According to ML-r2SCAN+rVV10, Bi2TeS2 (R3m, rhombohedral) has a hole mass of 0.7 m_e.
According to ML-r2SCAN with HSE06 band edges, the Al_{Ge} defect in Ge (P6_3/mmc, hexagonal) (remark: further charges may be stable) has a transition level above valence band (0/-1) of 0.0 eV.